Estimates, from a fitted model

For each compound: ML-estimated thermal conductivity [W/mK]; ML-estimated formation energy [eV/atom]; ML-estimated shear modulus [GPa]; ML-estimated Debye temperature θ_D [K]
MnYb4O8 = 2.62, -3.38, 73, 410
CdRbBO3 = 2.07, -2.11, 24, 290
Cd0.33Sr0.67F2 = 2.15, -3.59, 33, 340
SnBa2Te2S2 = 0.76, -1.47, 15, 170
CuPrTeS = 1.20, -1.37, 33, 250
Ba0.67Ca0.33F2 [Fm-3m] = 2.85, -4.21, 31, 330
KPb2Br5 = 0.394, -1.23, 8, 120
Mn4AgSb12 = 6.3, -0.10, 28, 220
FeCoAs = 4.59, -0.21, 59, 340
NaAs2 = 1.32, -0.32, 13, 220
SnTiS3 = 1.22, -1.08, 20, 250
Ba0.96Mg0.04CO3 = 2.08, -2.54, 24, 320
PrMg3Sb3 = 2.62, -0.72, 26, 250
tetragonal CeCSbSe2 [P4/nmm, no. 129] = 1.44, -0.84, 21, 200
K0.98Rb0.02O1.87 = 1.53, -1.00, 9, 240
PdSb2Se4 [P21/c] = 1.40, -0.31, 12, 160
EuS3 = 2.49, -1.37, 25, 250
AgHg3AsS5 = 0.336, -0.19, 15, 160
Sr2Cs6Ge4Pb6O19 = 0.76, -1.86, 18, 200
YbYSe3 = 1.27, -2.05, 27, 220
trigonal AlSiTe3 [P-3, no. 147] = 1.25, -0.37, 16, 190
Ag2Re3Gd3O16 = 1.53, -2.23, 34, 280
VK2Cs2H3O6 = 0.68, -1.86, 11, 220
K2Si3PtO9 = 3.02, -2.50, 38, 430
potassium hexafluorostannate(IV) = 2.62, -2.98, 14, 260
SrS0.03O0.97 = 7.4, -3.07, 57, 420
K3Sm3Te6IrS2 = 0.87, -1.34, 16, 170
Cd0.54Zn0.46Te = 2.69, -0.53, 18, 180
Tb0.8Nb0.2NiSb = 2.58, -0.85, 57, 310
AlOF = 25.0, -3.73, 110, 830
KPt2Br5 [I4/mcm] = 0.93, -0.77, 7.2, 120
Rh0.99Ru0.01Sb3 = 8.7, -0.35, 58, 270